ML-DFT (r2SCAN) predicts that tetragonal intermetallic ZrTaZn6 [P4/mmm, tetragonal] has a ħω_p of 4.1 eV.